Machine-learning estimates, not calculations

When a single Ni interstitial in the first coordination shell of the Ta-on-Hf substitution in monoclinic HfO2 is calculated with surrogate HSE06, the binding energy of the neutral pair is 0.41 eV.
We ran ML-estimated HSE06 on the Cl_C-Fe_i complex in 3C-SiC and found that its pair binding energy at total charge +2 is 0.35 eV.
When a complex of substitutional carbon on the gallium sublattice and an extra, interstitial chromium atom in wurtzite GaN is calculated with surrogate HSE06, the equilibrium binding energy at the conduction band's bottom is 2.43 eV.
We ran surrogate HSE06 on Be at a site normally held by Ga with an extra N atom between lattice sites as its nearest neighbour in zinc-blende GaP and found that its defect-pair binding energy for Be_Ga(-1) + N_i(0) → Be_Ga–N_i(-1) is 0.49 eV.
When the nearest-neighbour pair of substitutional Li on the B site and one N atom in an interstitial position in c-BN is calculated with ML-estimated HSE06, the stabilization energy of the pair in Li_B(0) + N_i(+2) → Li_B–N_i(+2) is 3.94 eV.
We ran ML-estimated HSE06 on Sc replacing a Zn atom beside an Al_Zn substitution in wurtzite ZnO and found that its binding energy evaluated at mid-gap is -0.45 eV.
When the P_Zr-Si_Zr complex in monoclinic ZrO2 (P21/c) is calculated with ML-HSE06, the binding energy of the neutral pair is 0.7 eV.
We ran estimated HSE06 on Mg on Al's site next to Re on Al's site in theta-Al2O3 (C2/m) and found that its association energy for Mg_Al(-1) + Re_Al(+2) → Mg_Al–Re_Al(+1) is 1.07 eV.
When the nearest-neighbour configuration of Mn at a site normally held by Ga and one B atom in place of a host Ga atom in zinc-blende GaAs is calculated with estimated HSE06, the charge-conserving binding energy for B_Ga(0) + Mn_Ga(+1) → B_Ga–Mn_Ga(+1) is 0.01 eV.
We ran ML-predicted HSE06 on the Ga-on-Si substitution and one Be atom in an interstitial position on neighbouring sites in Si-I and found that its binding energy (positive if they attract) (Ga_Si(-1) + Be_i(+2) → Ga_Si–Be_i(+1)) is 1.22 eV.
When substitutional beryllium on the silicon sublattice next to a Ga_Si substitution in alpha-quartz SiO2 (P3221) is calculated with ML-estimated HSE06, the neutral complex dissociation energy is 1.52 eV.
We ran ML-estimated HSE06 on Fe on Al's site next to Mg on Al's site in wurtzite AlN and found that its neutral-state association energy is 0.5 eV.
We ran surrogate HSE06 on substitutional Ta on the La site directly beside the Se_O substitutional defect in hexagonal La2O3 (P-3m1) and found that its binding energy (positive if they attract) (Se_O(-1) + Ta_La(-2) → Se_O–Ta_La(-3)) is 1.1 eV.
When potassium at a germanium site beside copper in place of one germanium atom in alpha-quartz GeO2 (P3121) is calculated with ML-estimated HSE06, the binding energy (positive if they attract) (Fermi level at mid-gap) is 1.5 eV.
When a Li interstitial next to a Ti_i interstitial in tetragonal SrTiO3 is calculated with ML-estimated HSE06, the binding energy (positive if they attract) (Li_i(+1) + Ti_i(+2) → Li_i–Ti_i(+3)) is -0.01 eV.
When interstitial O adjacent to the W_Ga substitutional defect in monoclinic Ga2O3 is calculated with ML-predicted HSE06, the charge-conserving binding energy for W_Ga(+1) + O_i(0) → W_Ga–O_i(+1) is 1.45 eV.